# Approximate values from a learned model for possibly hypothetical materials (not calculations)

* a-Ti0.8Sn0.13Si0.07O2: ML-r2SCAN+rVV10 (remark: a learned potential made the glass) Young's modulus 118 GPa
* a-B60Fe34P6: ML-r2SCAN (remark: a learned potential made the glass; the modulus is about 15% above a fully relaxed glass's) Young's modulus 225 GPa
* a-Si–B–N–H (16 at.% Si, 65 at.% B, 4 at.% N and 15 at.% H, mass density 2.358 g cm⁻³): ML-r2SCAN+rVV10 (remark: a learned potential made the glass) Young's modulus 223 GPa
* a-Si0.6La0.34Al0.06O1.8: ML-r2SCAN+rVV10 (remark: a learned potential made the glass) Young's modulus 73 GPa
* amorphous Al50Ag33Se17: ML-r2SCAN+rVV10 (remark: a learned potential made the glass) Young's modulus 71 GPa
* a-Si0.47Ca0.44Ba0.09O1.47: ML-r2SCAN+rVV10 (remark: a learned potential made the glass) Young's modulus 69 GPa
* Ca28Mg57Zr15 metallic glass: ML-r2SCAN (remark: a learned potential made the glass; the modulus is about 15% above a fully relaxed glass's) Young's modulus 31.9 GPa
* a-Al0.57Zr0.34Ti0.09O1.715: ML-r2SCAN+rVV10 (remark: a learned potential made the glass) Young's modulus 145 GPa